Calculated results with some random noise added

monoclinic HfO$_{2}$, Si–vacancy defect pair (Si$_{\mathrm{Hf}}$–V$_{\mathrm{O}}$)
functional: approximate HSE06
remark: some electrons of Si_Hf–v_O(-4) may be the host's own
transition level below conduction band (-2/-4): 0.64 eV

rock-salt MgO, Sc-for-Mg substitution
functional: approximate HSE06
transition level below conduction band (+1/0): 0.68 eV

cubic Sc$_{2}$O$_{3}$, Al–N defect pair (Al$_{\mathrm{Sc}}$–N$_{\mathrm{O}}$)
functional: approximate HSE06
transition level below conduction band (+2/0): 3.94 eV

2H-MoS2 (P63/mmc), N on S's site next to O on S's site
functional: approximate HSE06
remark: N_S–O_S(0) has its parts in two layers
transition level below conduction band (0/-1): 1.48 eV

HfSiO$_{4}$ (No. 141), P–Si defect pair (P$_{\mathrm{Si}}$–Si$_{\mathrm{Hf}}$)
functional: approximate HSE06
remark: P_Si–Si_Hf(-4) may not be converged; the host may rearrange around P_Si–Si_Hf(-4)
transition level below conduction band (-1/-4): 1.13 eV

beta-Ga$_{2}$O$_{3}$ (No. 12), Ca–Cl defect pair (Ca$_{\mathrm{Ga}}$–Cl$_{\mathrm{O}}$)
functional: approximate HSE06
transition level below conduction band (+2/+1): 3.72 eV

zircon (ZrSiO$_{4}$), Al–La defect pair (Al$_{\mathrm{Si}}$–La$_{\mathrm{Zr}}$)
functional: approximate HSE06
remark: the host may rearrange around Al_Si–La_Zr(+1)
transition level below conduction band (+1/-1): 5.78 eV

α-Al$_{2}$O$_{3}$ (No. 167), vacancy–H defect pair (V$_{\mathrm{Al}}$–H$_{\mathrm{i}}$)
functional: approximate HSE06
transition level below conduction band (0/-1): 6.64 eV

diamond cubic Si, Ga–Te defect pair (Ga$_{\mathrm{Si}}$–Te$_{\mathrm{Si}}$)
functional: approximate HSE06
transition level below conduction band (+1/0): -0.07 eV

cubic diamond (C), As–Be defect pair (As$_{\mathrm{C}}$–Be$_{\mathrm{C}}$)
functional: approximate HSE06
transition level below conduction band (0/-1): 3.04 eV

sinoite (Si$_{2}$N$_{2}$O), oxygen–silicon divacancy (V$_{\mathrm{O}}$–V$_{\mathrm{Si}}$)
functional: approximate HSE06
remark: v_O–v_Si(-3) may not be converged; v_O–v_Si(-4) may not be converged
transition level below conduction band (-3/-4): 0.99 eV

4H-SiC (No. 186), As–vacancy defect pair (As$_{\mathrm{Si}}$–V$_{\mathrm{Si}}$)
functional: approximate HSE06
remark: As_Si–v_Si can rearrange into a lower defect
transition level below conduction band (-2/-3): 0.7 eV

zinc-blende SiGe (F-43m), As on Si's site next to P on Ge's site, an ordered alloy
functional: approximate HSE06
remark: As_Si–P_Ge(+2) can rearrange into a lower defect; As_Si–P_Ge can rearrange into a lower defect
transition level below conduction band (+2/+1): 0.68 eV

HfZrO$_{4}$ (hafnium zirconium oxide) (No. 7), Al–W defect pair (Al$_{\mathrm{Hf}}$–W$_{\mathrm{Hf}}$), ordered alloy
functional: approximate HSE06
transition level below conduction band (0/-1): 2.06 eV